Crystal & Space group & System & Method & Remark & Result \\
\hline
Y6Nb4CrC7 & I4cm & - & ML-r²SCAN & - & formation energy per atom -0.5 eV per atom \\
monolayer arsenene on Td-WTe2 & - & - & ML-r2SCAN+rVV10 with HSE06 band edges & this method failed a lab check & Schottky barrier Φ$_n$ 1.2 eV \\
AlGa$_3$N$_4$ & Cm, no. 8 & $\mathrm{N_{Al}}$ center & ML-HSE & further charges may be stable & acceptor level (0/-) above E$_v$ 2.3 eV \\
amorphous Hf0.5Zr0.5O1.71N0.19 on 4H-SiC & - & - & ML-r2SCAN with hybrid band edges & a learned potential made the glass; this method failed a lab check & conduction band step from 4H-SiC to Hf$_{0.5}$Zr$_{0.5}$O$_{1.71}$N$_{0.19}$ 0.3 eV \\
double-layer Ge(OH)$_2$ & - & - & ML-r2SCAN+rVV10 & this method failed a lab check & W$_{sep}$ 0.48 J m-2 \\
GaInNi & I4$_1$/amd, no. 141 & - & ML-r²SCAN & - & shear modulus G 42 GPa \\
(111)-oriented Co$_2$NbTi surface & P4/mmm, no. 123 & - & ML-GGA-PBEsol & - & workfunction 4.1 eV \\
amorphous NbHfTiAlO$_x$ (Nb:Hf:Ti:Al = 37:24:21:18) & - & - & ML-r2SCAN+rVV10 & a learned potential made the glass & formation energy per atom -3.2 eV per atom \\
Li11MgS10O10 & Pm & - & ML-r2SCAN+U & - & estimated VBM–CBM gap 0.7 eV \\
AlY$_2$InO$_6$ & C2/c, no. 15 & $\mathrm{H_{i}}$ center & an ML model of the study of a defect (r2SCAN, against HSE06's band edges) & further charges may be stable & defect formation energy E$_f$ (E$_F$ at midgap, most favorable chemical potentials) 0.9 eV \\
(010)-oriented Ni$_3$Co$_5$B surface & Cmcm, no. 63 & - & ML-RPBE & - & RPBE E$_{ad}$(CO) -1.5 eV \\
R$\bar{3}$m GeSb$_2$Te$_4$(0001)/R$\bar{3}$m YOF(0001) & - & - & ML-r2SCAN+rVV10 with HSE06 band edges & - & valence band step from YOF to GeSb$_2$Te$_4$ 2.8 eV \\
Bi$_{12}$Ra$_4$O$_{19}$ & I4/mmm, no. 139 & - & ML-r²SCAN & - & estimated VBM–CBM gap 0.0 eV \\
CdAlTe & R$\bar{3}$m, no. 166 & - & ML-r2SCAN+rVV10 & - & hole effective mass 0.4 m_e \\
RhBa$_5$P & P2$_1$/m, no. 11 & - & ML-r²SCAN & - & orientation-averaged linear expansion coefficient α(300 K) 17 ppm/K \\
Ni$_8$ScMg$_4$ & P4$_2$/mnm, no. 136 & - & ML-r²SCAN & - & estimated VBM–CBM gap 0.0 eV \\
InTaO$_4$(010) with a CuZn(110) overlayer & - & - & ML-r2SCAN+rVV10 with HSE06 band edges & - & Schottky barrier Φ$_n$ 1.8 eV \\
Ba7Sn(BO3)6 & R-3 & - & ML-r²SCAN & without LO-TO splitting & maximum zone-center phonon frequency (no LO-TO splitting) 1322 cm-1 \\
crystalline MoRe on an amorphous Al$_2$O$_3$ substrate, interfacial oxygen 7 nm⁻² & - & - & ML-r²SCAN & a learned potential made the glass & W$_{sep}$ (unrelaxed) 1.8 J m-2 \\
Al$_2$CuCa$_2$Ge$_3$ & P3m1, no. 156 & - & ML-GGA-PBEsol & - & bulk modulus 61 GPa \\
Fe$_2$Al$_4$Mn$_6$Ti$_6$Hf & P2/m, no. 10 & $\mathrm{Vac_{Fe}}^{0}$ center, Fe-rich & ML-r²SCAN & - & formation enthalpy 1.4 eV \\
crystalline MoOs on amorphous HfO2 with 2 O/nm² between them & - & - & ML-r²SCAN & a learned potential made the glass & W$_{sep}$ (unrelaxed) 2.7 J m-2 \\
amorphous Sc44Si28Mg21Ti7 oxide & - & - & ML-r²SCAN & a learned potential made the glass & formation energy per atom -3.3 eV per atom \\
Y$_3$Ga$_2$Fe$_2$Ge$_{10}$W$_3$ & Pm, no. 6 & - & ML-r²SCAN & - & ρ(300 K) 93 μΩ·cm \\
crystalline Rh3Hf on amorphous ZrO2 with 2 O/nm² between them & - & - & ML-r²SCAN & a learned potential made the glass; this method failed a lab check & gate electrode EWF 4.3 eV \\
P6/mmm TiB$_2$(10$\bar{1}$1) with a F$\bar{4}$3m NiMnSb(110) overlayer & - & - & ML-r2SCAN+rVV10 & this method failed a lab check & ideal work of separation 2.9 J m-2 \\
Sc$_2$BiS$_4$ & P2$_1$/m, no. 11 & - & ML-r²SCAN & - & estimated VBM–CBM gap 0.0 eV \\
Hf2Ni on InGaAs2(110) & - & - & ML-r2SCAN with HSE06 band edges & this method failed a lab check & Schottky barrier Φ$_n$ -0.2 eV \\
In5BiSe & C2/m & (001) surface & ML-r2SCAN+rVV10 & - & workfunction 4.1 eV \\
amorphous Sr-Si-Mg-O-N (cation ratio Sr:Si:Mg = 48:42:10, N/(N+O) = 0.22) & - & - & ML-r²SCAN & a learned potential made the glass & formation energy per atom -2.7 eV per atom \\
WNb$_2$ThSr$_2$O$_{12}$ & C2/c, no. 15 & $\mathrm{Vac_{W}}^{0}$ center, W-rich & ML-r²SCAN & - & formation enthalpy 14.0 eV \\
amorphous ZrPO$_x$ (Zr:P = 92:8) & - & - & ML-r2SCAN+rVV10 & a learned potential made the glass & material density 5.2 g/cc \\